Within ML-r2SCAN+rVV10, La$_{6}$Si$_{2}$Te$_{3}$Se (C2/m, no. 12) is found to have a R at λ = 550 nm of 27.8 %.
Within ML-r2SCAN, Pd$_{3}$Ni$_{2}$Au (P2$_{1}$/m, no. 11) is found to have a R at λ = 550 nm of 65.3 %.
Within ML-r2SCAN, Zn$_{3}$Ag$_{18}$B$_{21}$Pd$_{14}$ (Pmm2, no. 25) is found to have a R at λ = 550 nm of 52.7 %.
Within ML-r2SCAN, Eu$_{3}$Mg$_{9}$As$_{8}$ (Cm, no. 8) is found to have a R at λ = 550 nm of 31.1 %.